Formula; Space group; System; Functional; Remark; Result
Sc2ZrMoO8; Cmmm; N on O's site, in the growth that favours it most; ML-r2SCAN with HSE06 band edges; further charges may be stable; defect formation energy E^f for a mid-gap Fermi level 3.07 eV
Sr5O2(SbO3)(SbO4); P1; (001) surface; ML-r2SCAN; -; surface energy σ 0.59 J/m^2
LiGaTe2; I-42d; -; ML-r2SCAN+rVV10; -; static relative permittivity 9.0
cubic KBr(100) contacted by C15 HfMo₂(100); -; -; ML-r2SCAN+rVV10 with HSE06 band edges; this method failed a lab check; n-type Schottky barrier 0.96 eV